Machine-learning estimates, not calculations

Q: What does estimated r2SCAN+rVV10 give for Fm3̄m LuS(100) on Fm3̄m NaBr(100) (remark: this method failed a lab check: work of separation)?
A: The interfacial work of separation is 0.33 J/m^2.

Q: What does estimated r2SCAN+rVV10 give for P6/mmm LaZn₅(101̄0) on P6̄m2 MoP(101̄1)?
A: The interfacial work of separation is 3.17 J/m^2.

Task: estimate the estimated r2SCAN+rVV10 result for P63/mmc TiSe(10-10) on P4/nmm PbBrF(001) (remark: this method failed a lab check: work of separation).
Answer: interfacial work of separation 0.19 J/m^2

Task: estimate the estimated r2SCAN+rVV10 result for P63/mmc Ru(10-10) on Fd-3m PrMg2(100).
Answer: interfacial work of separation 3.72 J/m^2

Task: estimate the estimated r2SCAN+rVV10 result for P4/mmm NbIr(100) on P63/mmc Ti(0001).
Answer: interfacial work of separation 5.7 J/m^2

Task: estimate the estimated r2SCAN+rVV10 result for Pnma CaZrO3(010) on Fm-3m NaCl(100).
Answer: interfacial work of separation 1.12 J/m^2

Task: estimate the estimated r2SCAN+rVV10 result for P6₃/mmc Co(101̄0) on R3̄c NaNO₃(112̄0) (remark: this method failed a lab check: work of separation).
Answer: interfacial work of separation 0.72 J/m^2

Task: estimate the estimated r2SCAN+rVV10 result for Fddd TiSi₂(010) on R3m NiS(101̄1).
Answer: interfacial work of separation 2.49 J/m^2

Q: What does estimated r2SCAN+rVV10 give for I4/mmm Y₂BiO₂(103) on P3̄m1 BaMg₂As₂(0001) (remark: this method failed a lab check: work of separation)?
A: The interfacial work of separation is 1.04 J/m^2.

Task: estimate the estimated r2SCAN+rVV10 result for Pm-3m TmAu(100) on Pbcn W2C(101).
Answer: interfacial work of separation 3.85 J/m^2

Q: What does estimated r2SCAN+rVV10 give for R3m BaTiO₃(112̄0) on I4̄2d ZnCN₂(110)?
A: The interfacial work of separation is 0.83 J/m^2.

Task: estimate the estimated r2SCAN+rVV10 result for Pm3̄n Mo₃Si(100) on Fm3̄m Rh(111).
Answer: interfacial work of separation 4.88 J/m^2

Task: estimate the estimated r2SCAN+rVV10 result for Pm3̄m Pd₃Sn(111) on Fm3̄m HfO₂(111) (remark: this method failed a lab check: work of separation).
Answer: interfacial work of separation 0.72 J/m^2

Task: estimate the estimated r2SCAN+rVV10 result for Fm-3m Ac(110) on Pnma LaAsTe(001) (remark: this method failed a lab check: work of separation).
Answer: interfacial work of separation 1.48 J/m^2

Task: estimate the estimated r2SCAN+rVV10 result for F4̄3m SiC(110) on F4̄3m BeSe(110).
Answer: interfacial work of separation 1.64 J/m^2

Task: estimate the estimated r2SCAN+rVV10 result for Pm3̄m YPt₃(111) on P3̄m1 Co₂AlSi₂(0001).
Answer: interfacial work of separation 3.31 J/m^2